Machine-learning estimates, not calculations

ML-estimated r²SCAN+rVV10 predicts that the NaF(110) (rock salt structure)–Co(0001) interface (remark: this method failed a lab check: a work of adhesion's change between two substrates) has a work of separation (WoS) of 0.54 J m-2.
ML-estimated r²SCAN+rVV10 predicts that a film of orthorhombic Si2CN4(100) on orthorhombic Ca2SiO4(100) has a work of interfacial separation of 1.19 J m-2.
ML-estimated r²SCAN+rVV10 gives a film of tetragonal Nb3Si(100) on cubic Li3Sb(100) (remark: this method failed a lab check: work of separation) a work of interfacial separation of 1.79 J m-2.
ML-estimated r²SCAN+rVV10 gives a film of cubic LaMg(111) on hexagonal ZrB2(0001) a work of interfacial separation of 4.2 J m-2.
ML-estimated r²SCAN+rVV10 predicts that a film of cubic Laves phase PrPt2(110) on cubic ZrB12(110) has a work of interfacial separation of 3.94 J m-2.
ML-estimated r²SCAN+rVV10 gives P4132 Ta3Al2C(100) on P42/mnm RuIn3(001) (remark: this method failed a lab check: work of separation) a work of interfacial separation of 3.21 J m-2.
ML-estimated r²SCAN+rVV10 predicts that a film of hexagonal Nb4AlC3(0001) on trigonal CaCd2Sb2(10-11) (remark: this method failed a lab check: work of separation) has a work of interfacial separation of 2.19 J m-2.
ML-estimated r²SCAN+rVV10 predicts that Fm-3m TiC(100) on Pnma CaSnO3(010) (remark: this method failed a lab check: work of separation) has a work of interfacial separation of 1.26 J m-2.
ML-estimated r²SCAN+rVV10 gives a film of cubic InSb(100) on cubic BaSnO3(100) a work of interfacial separation of 1.09 J m-2.
ML-estimated r²SCAN+rVV10 predicts that Pm-3m ScAl3(110) on F-43m BP(110) (remark: this method failed a lab check: work of separation) has a work of interfacial separation of 2.28 J m-2.
ML-estimated r²SCAN+rVV10 gives a film of tetragonal MoSi2(001) on tetragonal Cu2CdSiTe4(001) (remark: this method failed a lab check: work of separation) a work of interfacial separation of 1.09 J m-2.
ML-estimated r²SCAN+rVV10 gives a film of monoclinic TaSb2(10-1) on tetragonal TeO2(100) (remark: this method failed a lab check: work of separation) a work of interfacial separation of 0.38 J m-2.
ML-estimated r²SCAN+rVV10 gives Pbcn W2C(101) on R-3m Pt3Te4(0001) a work of interfacial separation of 2.27 J m-2.
ML-estimated r²SCAN+rVV10 predicts that a film of tetragonal SrMoO4(001) on tetragonal ZnGa2S4(100) has a work of interfacial separation of 0.32 J m-2.
ML-estimated r²SCAN+rVV10 predicts that a film of tetragonal PdHg(101) on fcc Rh(111) has a work of interfacial separation of 3.06 J m-2.
ML-estimated r²SCAN+rVV10 gives Fm-3m Rh(111) on Pnma TcP3(100) (remark: this method failed a lab check: work of separation) a work of interfacial separation of 3.68 J m-2.